Estimates from a network trained on simulations for real and hypothetical materials:

Crystal	Space group	Functional	Electron effective mass [mₑ]
orthorhombic DyMg₁₄O₈F₁₅	Cmcm	ML-r²SCAN	0.51
Be2PdSe2S	P-4m2	ML-r²SCAN	0.50
Zr2SiO6	P21/c	ML-r²SCAN	3.0
orthorhombic SrPbGa₄O₈	Imm2	ML-r²SCAN	1.15
Ag3Hg2In3S8	P-4	ML-r²SCAN+rVV10	0.107
H3Nd2(BO3)3	P21/c	ML-r²SCAN	3.3
LiAc2HO3	Immm	ML-r²SCAN	0.65
triclinic C₁₈H₂₈Br₂	P1̄	ML-r²SCAN+rVV10	3.7
monoclinic NiHf₇O₁₆	C2/c	ML-r²SCAN	6.6
triclinic LiGaSi₃O₈	P1̄	ML-r²SCAN	0.53
RbNMoF6	Imma	ML-r²SCAN+U	16.0
trigonal KNaSeCl₆	P312	ML-r²SCAN+rVV10	2.58
monoclinic C₆H₆N₂O₄S	P2₁	ML-r²SCAN+rVV10	7.2
orthorhombic K₅InCl₈	Cmmm	ML-r²SCAN+rVV10	0.90
CaSmGaO4	Pnma	ML-r²SCAN	0.46
rhombohedral H₂₃C₁₁S₂N₉O₁₆	R3m	ML-r²SCAN+rVV10	9.8